Estimates, from a fitted model

For each compound: ML-estimated dielectric constant; ML-estimated room-temperature thermal conductivity [W/(cm K)]; ML-estimated average volume per atom [Å³]; ML-estimated linear expansion coefficient [10⁻⁶/K]; ML-estimated bulk modulus [GPa]
Ba2Y0.18Sc0.82TaSe6: 32 0.0057 27.1 14.3 57
CuGe4Zn3O12 (No. 161): 11 0.049 10.82 6.8 150
Sr3Ta2NiS9: 26 0.009 21.8 13.9 59
SrNiC2O6: 7.6 0.034 11.15 14.7 90
VAlTiS6: 41 0.026 19.13 15.9 43
Na4Ce2MnSi4O15: 10 0.022 12.85 10.4 90
BaNNa3O11Sb4: 11 0.016 14.24 17.3 71
BaHf(SnO3)3: 15 0.032 14.05 4.9 140